We used a machine-learned model to estimate what the named method would give for every value below; these are not calculations or measurements. Some random noise has been added.

Based on ML-HSE06, the binding energy (cost of moving the two defects far apart, all species neutral) for an extra sodium atom on the monolayer in the first coordination shell of an extra palladium atom on the monolayer in single-layer MoS$_2$ is estimated at 1.58 eV.
In the ML-HSE06 description of sulfur in an interstitial position paired with a cadmium-on-indium substitution in CuAu-I ordered GaInAs$_{2}$ (an ordered alloy), the pairing energy (> 0 is attractive) for neutral defects is 0.4 eV.
Next is Bi at the O position adjacent to P at the O position in anatase (TiO₂), where ML-HSE06 puts the binding energy (positive if they attract) (between neutral defects) at 1.3 eV.
ML-HSE06 puts the complex binding energy for neutral pair from neutral constituents (positive if bound) for the Hf_{B}–S_{N} complex in c-boron nitride at 0.1 eV.
The table lists the ML-HSE06 binding energy of the complex (positive = bound) for neutral defects for F on Se's site next to Te on Se's site in 2H-WSe2 (P63/mmc) as 0.29 eV.
Note on a C dopant on a Cu site next to a vanadium interstitial in cuprite dicopper oxide: binding energy Eb for neutral pair from neutral constituents (positive means attraction) with ML-HSE06 is 0.59 eV.
Within ML-HSE06, the binding energy (positive if they attract) (between neutral defects) for the Sb_As-Tiᵢ complex in CuAu-type InGaAs₂ (an ordered alloy) comes to 0.3 eV.
For the 1NN complex of a single beryllium atom replacing Mo with the Ru_Mo substitutional defect in single-layer MoS$_2$, the complex binding energy (sum of the two neutral formation energies minus that of the neutral pair) expected from ML-HSE06 is 1.4 eV.
What does ML-HSE06 give for the association energy (neutral pair from neutral constituents, positive means attraction) of the (Sn(Mo)–F(i)) defect complex in 2H-MoS2 (P63/mmc, No. 194)? 0.5 eV.
Note that the ML-HSE06 pair binding energy for neutral defects (positive = bound) for chlorine in an interstitial position next to platinum in an interstitial position in cubic Y₂O₃ is 3.6 eV.
Our ML-HSE06 estimate of the pair binding energy (neutral defects, > 0 is attractive) for a Pd–Te defect pair (Pd_i–Te_As) in cubic boron monoarsenide (F-43m) is 0.8 eV.
Within ML-HSE06, the binding energy for neutral defects (positive if bound) for Si on the Zn site neighboring a C interstitial defect in zinc telluride (ZnTe) comes to 2.8 eV.
This section concerns the complex formed by Cl replacing As and H replacing As (ClAs–HAs) in gallium arsenide, whose E_bind (isolated defects minus complex) for neutral pair from neutral constituents in ML-HSE06 is 1.3 eV.
Within the ML-HSE06 approximation, the binding energy Eb (neutral pair from neutral constituents, positive means attraction) for a N dopant on a C site neighboring a Re dopant on a Si site (NC–ReSi) in 3C-silicon carbide takes the value 2.0 eV.
